Approximate values: calculated results with some random noise added.

What does approximate HSE06 + SOC give for the conduction-band offset (InAs0.375P0.625 minus In0.9375Al0.0625As) of the InxAl1−xAs (x = 0.9375)–InAs1−xPx (x = 0.625) heterointerface (substrate: GaSb(001))? -0.06 eV.
For the InxAl1−xAs (x = 0.5625)–Al0.625Ga0.375As0.375Sb0.625 heterointerface (substrate: InP(001)), we find the approximate HSE06 + SOC conduction-band offset (Al0.625Ga0.375As0.375Sb0.625 minus In0.5625Al0.4375As) to be 0.6 eV.
For reference, the approximate HSE06 + SOC conduction-band offset (Al0.5625Ga0.4375As0.8125P0.1875 minus GaAs) for the gallium arsenide–Al0.5625Ga0.4375As0.8125P0.1875 heterointerface (substrate: GaAs(001)) is about 0.4 eV.
The approximate HSE06 + SOC functional places the conduction-band offset (In0.625Al0.375Sb minus InAs0.25Sb0.75) for the InAs1−xSbx (x = 0.75)–InxAl1−xSb (x = 0.625) heterointerface (substrate: InAs0.25Sb0.75(001)) (remark: a layer has next to no gap) at 0.9 eV.
For the conduction-band offset (GaAs0.4375Sb0.5625 minus In0.5625Ga0.4375As) of the InxGa1−xAs (x = 0.5625)–GaAs1−xSbx (x = 0.5625) heterointerface (substrate: GaAs0.4375Sb0.5625(110)), approximate HSE06 + SOC yields about 0.7 eV.
The table lists the approximate HSE06 + SOC conduction-band offset (In0.625Al0.375P minus Al0.1875Ga0.8125As) for the AlxGa1−xAs (x = 0.1875)–InxAl1−xP (x = 0.625) heterointerface (substrate: GaAs(001)) as about 0.34 eV.
If you need the conduction-band offset (Al0.125Ga0.875N minus AlN) for the aluminum nitride–AlxGa1−xN (x = 0.125) heterointerface (substrate: GaN(0001)), approximate HSE06 + SOC gives -1.2 eV.
Note that the approximate HSE06 + SOC conduction-band offset (Zn0.375Cd0.625S minus ZnSe0.8125Te0.1875) for ZnSe0.8125Te0.1875/Zn0.375Cd0.625S on GaAs(001) is -0.71 eV.
If approximate HSE06 + SOC is used for the InAs1−xSbx (x = 0.8125)–InxAl1−xSb (x = 0.6875) heterointerface (substrate: In0.6875Al0.3125Sb(001)) (remark: a layer has next to no gap), the resulting conduction-band offset (In0.6875Al0.3125Sb minus InAs0.1875Sb0.8125) is 0.7 eV.
Here the conduction-band offset (GaAs0.75P0.25 minus In0.3125Al0.3125Ga0.375P) for the In0.3125Al0.3125Ga0.375P–GaAs1−xPx (x = 0.25) heterointerface (substrate: GaAs0.75P0.25(001)) is given by approximate HSE06 + SOC as about -0.2 eV.
The conduction-band offset (In0.5625Ga0.4375P minus GaAs0.5625P0.4375) obtained with approximate HSE06 + SOC for the GaAs1−xPx (x = 0.4375)–InxGa1−xP (x = 0.5625) heterointerface (substrate: AlAs0.9375P0.0625(001)) is -0.12 eV.
Question: For the indium arsenide–In0.5625Al0.4375P0.375Sb0.625 heterointerface (substrate: GaSb(001)), what is the conduction-band offset (In0.5625Al0.4375P0.375Sb0.625 minus InAs) in approximate HSE06 + SOC? Answer: about 1.16 eV.
We report the approximate dielectric-dependent hybrid + SOC conduction-band offset (KTaO3 minus Ba0.5Pb0.5Hf0.25Ti0.75O3) for the Ba0.5Pb0.5Hf0.25Ti0.75O3–potassium tantalate heterointerface (substrate: CaZrO3(001)) (remark: this method failed a lab check: barrier for electrons) as about 0.3 eV.
